Machine-learning estimates for known or invented materials (not first-principles results)

[ML-r2SCAN meta-GGA] Sr2Pt3PdGe4 (space group P-4m2): plasma frequency = 4.64 eV